Machine-learning estimates, not calculations

{"formula": "GaN", "case": "defect pair of a N self-interstitial and a Be interstitial (N_{i}–Be_{i})", "xc": "ML-estimated DFT-HSE06", "pairing energy for neutral defects (> 0 is attractive) [eV]": 3.25}
{"formula": "beta-Ga2O3", "case": "defect pair of a Ni interstitial and Zr on the Ga site (Ni_{i}–Zr_{Ga})", "xc": "ML-DFT-HSE06", "pairing energy for Zr_{Ga}⁺ + Ni_{i}⁺ ⇌ (Zr_{Ga}–Ni_{i})²⁺ (> 0 is attractive) [eV]": -0.5}
{"formula": "rhombohedral perovskite LaAlO3", "case": "defect pair of Ga on the O site and Cd on the Al site (GaO–CdAl)", "xc": "ML-estimated DFT-HSE06", "pairing energy for p-type limit, EF = Ev (> 0 is attractive) [eV]": 0.27}
{"formula": "cubic Y2O3", "sg": "Ia-3", "case": "defect pair of Cu on the Y site and C on the Y site (CuY–CY)", "xc": "estimated DFT-HSE06", "pairing energy for C_{Y}⁻ + Cu_{Y}²⁻ ⇌ (C_{Y}–Cu_{Y})³⁻ (> 0 is attractive) [eV]": 0.61}
{"formula": "Si2N2O", "sg": "Cmc21", "case": "C on Si's site next to Lu on Si's site", "xc": "estimated DFT-HSE06", "pairing energy for C_{Si}⁰ + Lu_{Si}⁻ ⇌ (C_{Si}–Lu_{Si})⁻ (> 0 is attractive) [eV]": 0.8}
{"formula": "tetragonal ZrSiO4", "sg": "I4_1/amd", "case": "defect pair of Li on the Si site and Al on the Si site (LiSi–AlSi)", "xc": "ML-estimated DFT-HSE06", "pairing energy for Al_{Si}⁻ + Li_{Si}⁺ ⇌ (Al_{Si}–Li_{Si})⁰ (> 0 is attractive) [eV]": 0.67}
{"formula": "Cu2O", "sg": "Pn-3m", "case": "Si on Cu's site next to interstitial Co", "xc": "ML-estimated DFT-HSE06", "pairing energy for Si_{Cu}⁺ + Co_{i}⁰ ⇌ (Si_{Cu}–Co_{i})⁺ (> 0 is attractive) [eV]": 0.73}
{"formula": "hexagonal La2O3", "case": "defect pair of Te on the O site and Sr on the La site (TeO–SrLa)", "xc": "ML-predicted DFT-HSE06", "pairing energy for neutral defects (> 0 is attractive) [eV]": 1.74}
{"formula": "CuAu-I ordered InGaAs2", "sg": "P-4m2", "case": "defect pair of Se on the As site and C on the In site (SeAs–CIn), modeled as an ordered alloy", "xc": "ML-predicted DFT-HSE06", "pairing energy for neutral defects (> 0 is attractive) [eV]": 0.08}
{"formula": "monoclinic HfO2", "sg": "P21/c", "case": "Cu on Hf's site next to N on O's site", "xc": "estimated DFT-HSE06", "pairing energy for neutral defects (> 0 is attractive) [eV]": 3.43}
{"formula": "sapphire (Al2O3)", "case": "defect pair of Sn on the Al site and P on the Al site (SnAl–PAl)", "xc": "ML-DFT-HSE06", "pairing energy for n-type limit, EF = Ec (> 0 is attractive) [eV]": 0.37}
{"formula": "anatase TiO2", "case": "defect pair of a H interstitial and P on the O site (H_{i}–P_{O})", "xc": "ML-estimated DFT-HSE06", "pairing energy for P_{O}⁵⁺ + H_{i}⁺ ⇌ (P_{O}–H_{i})⁶⁺ (> 0 is attractive) [eV]": -0.1}